Estimated by a model fitted to DFT

Crystal; Symmetry; Case; Method; Remark; Result
3C-SiC; F-43m; cobalt diffusing interstitially, +1 charge state; estimated HSE06; -; migration barrier 2.78 eV
monoclinic HfO2; P21/c; Sr_Hf-Fe_Hf complex; estimated HSE06; -; pair binding energy for neutral pair from neutral constituents (positive = bound) 0.97 eV
alpha-quartz SiO2; P3221; Li on Si's site next to interstitial K; ML-estimated HSE06; -; pair binding energy for Li_Si^{-} + K_i^{+} ⇌ (Li_Si-K_i)^{0} (positive = bound) 2.78 eV
wurtzite GaN; -; Li_i-W_Ga complex; estimated HSE06; -; pair binding energy for W_Ga^{2+} + Li_i^{+} ⇌ (W_Ga-Li_i)^{3+} (positive = bound) -0.83 eV
wurtzite AlN; -; La_Al-C_N complex; estimated HSE06; -; pair binding energy for neutral pair from neutral constituents (positive = bound) 0.79 eV
diamond cubic Si; Fd-3m; Au_Si-Al_Si complex; estimated HSE06; -; pair binding energy for Al_Si^{-} + Au_Si^{+} + h⁺ ⇌ (Al_Si-Au_Si)^{+} (positive = bound) 1.27 eV
2H-WS2; P63/mmc; Nb on W's site next to P on W's site; surrogate HSE06; shallow levels aren't counted; transition level ε(0/-) measured from the VBM 0.1 eV
zircon-type HfSiO4; I41/amd; gold diffusing interstitially, neutral; ML-predicted HSE06; -; migration barrier 0.33 eV
zinc-blende CdTe; F-43m; vanadium diffusing interstitially, +2 charge state; estimated r2SCAN; -; migration barrier 0.81 eV
corundum (Al2O3); -; O_i-Li_Al complex; ML-HSE06; shallow levels aren't counted; transition level ε(2+/+) measured from the VBM 0.44 eV
zinc-blende SiGe; -; H_i-Bi_Si complex, ordered alloy; ML-predicted HSE06; -; pair binding energy for neutral pair from neutral constituents (positive = bound) 1.62 eV
beta-Si3N4; -; K_i-P_Si complex; surrogate HSE06; -; pair binding energy for P_Si^{3-} + K_i^{-} ⇌ (P_Si-K_i)^{4-} (positive = bound) 1.18 eV
diamond (C); -; C_i-Sr_C complex; ML-HSE06; -; pair binding energy for Sr_C^{+} + C_i^{+} ⇌ (Sr_C-C_i)^{2+} (positive = bound) 5.43 eV
hexagonal BN; -; B on N's site next to Zn on B's site; ML-HSE06; -; pair binding energy for EF = Ev + Eg/2 (positive = bound) 0.94 eV
Ga2O3; C2/m; N migration by the interstitial mechanism, β-phase, charge +5; estimated r2SCAN; -; migration barrier 1.59 eV
zinc-blende GaAs; F-43m; F on As's site next to interstitial C; ML-predicted HSE06; shallow levels aren't counted; transition level ε(+/0) measured from the VBM 0.65 eV